# Approximate values from a learned model for real and hypothetical materials

With ML-r²SCAN+rVV10, we obtain for Ba2GeSe4 (P21/m, No. 11) a vibrational Helmholtz free energy at 200 K of -14.0 meV/atom. With ML-r2SCAN, we obtain for NaMg3Be11N9 (F-43m, No. 216) an average phonon frequency of 550 cm⁻¹.